Rough figures, taken from calculations and perturbed at random

Compound  Space group  Case  Theory  Remark  Result
wurtzite AlN  -  C_N-Zr_Al pair  approximate HSE06  C_N–Zr_Al(+4) may not be converged  ε(+4/+3) − E_V -0.16 eV
silicon  -  Bi_Si-Ni_i pair  approximate HSE06  -  transition level above valence band (+1/0) 1.03 eV
zinc-blende SiGe  F-43m  phosphorus atom occupying a germanium site next to a missing germanium atom, an ordered alloy  approximate HSE06  P_Ge–v_Ge(0) can rearrange into a lower defect; P_Ge–v_Ge(-1) can rearrange into a lower defect; the host may rearrange around P_Ge–v_Ge(-1); P_Ge–v_Ge can rearrange into a lower defect  0/-1 charge-state transition energy above the VBM 0.16 eV
diamond  -  complex of Sn at a site normally held by C and an interstitial C atom at nearest-neighbour separation  approximate HSE06  Sn_C–C_i(-1) may not be converged; Sn_C–C_i(-2) may not be converged  energy of the -1/-2 transition above the valence band top 5.1 eV
4H-SiC  -  nearest-neighbor pair of a H_i interstitial and a B_Si substitution  approximate HSE06  -  0/-1 thermodynamic level (from VBM) 3.35 eV
diamond-cubic Ge  Fd-3m  S_Ge substitution next to a missing Ge atom  approximate HSE06  -  thermodynamic +1/0 level above the valence band -0.33 eV
m-ZrO2  -  N_O-N_O pair  approximate HSE06  -  +2/+1 level, VBM-referenced 2.44 eV
o-HfO2  Pca21  La substituting for Hf paired with Ta on the Hf site  approximate HSE06  some electrons of La_Hf–Ta_Hf(-4) may be the host's own; La_Hf–Ta_Hf(-4) may not be converged  location of ε(-3/-4) above the valence band edge 5.59 eV